Within an ML model of a learned potential, amorphous Ge20As5S53Se22 is found to have a mass per unit volume of 2.8 g/cm³.